A fitted model's guesses for known or invented materials (not simulated directly)

At the ML-r²SCAN level, amorphous Fe-Si-B (16 at.% Si and 14 at.% B, balance Fe) (remark: a learned potential made the glass; the modulus is about 15% above a fully relaxed glass's) shows a Young's modulus of 171 GPa.
According to ML-r2SCAN+rVV10, amorphous tin tantalum germanium oxide (Sn0.64Ta0.27Ge0.09O2.135) (remark: a learned potential made the glass) has a Young's modulus of 112 GPa.
According to ML-r2SCAN+rVV10, amorphous silicon boron aluminum oxide (Si0.46B0.38Al0.16O1.73) (remark: a learned potential made the glass) has a Young's modulus of 51 GPa.
At the ML-r²SCAN level, amorphous Ir-B-Hf (11 at.% B and 9 at.% Hf, balance Ir) (remark: a learned potential made the glass; the modulus is about 15% above a fully relaxed glass's) shows a Young's modulus of 177 GPa.
At the ML-r2SCAN+rVV10 level, amorphous B-Mg-O (cation ratio B:Mg = 82:18) (remark: a learned potential made the glass) shows a Young's modulus of 49 GPa.
According to ML-r2SCAN+rVV10, amorphous BAlON (26.8 at.% B, 14.4 at.% Al, 52.9 at.% O and 5.9 at.% N) (remark: a learned potential made the glass) has a Young's modulus of 71 GPa.
At the ML-r2SCAN+rVV10 level, amorphous niobium silicon hafnium oxide (Nb0.72Si0.21Hf0.07O2.36) (remark: a learned potential made the glass) shows a Young's modulus of 66 GPa.
At the ML-r2SCAN+rVV10 level, amorphous Nb39Se61 (remark: a learned potential made the glass) shows a Young's modulus of 49 GPa.
According to ML-r2SCAN+rVV10, amorphous hafnium boron oxide (Hf0.65B0.35O1.825) (remark: a learned potential made the glass) has a Young's modulus of 119 GPa.
At the ML-r2SCAN+rVV10 level, amorphous Sb35Zn33Ge32 oxide (remark: a learned potential made the glass) shows a Young's modulus of 80 GPa.
According to ML-r2SCAN+rVV10, amorphous titanium tungsten silicon oxide (Ti0.51W0.33Si0.16O2.33) (remark: a learned potential made the glass) has a Young's modulus of 62 GPa.
According to ML-r²SCAN, amorphous Fe-Co-B-Si (17 at.% Co, 11 at.% B and 5 at.% Si, balance Fe) (remark: a learned potential made the glass; the modulus is about 15% above a fully relaxed glass's) has a Young's modulus of 161 GPa.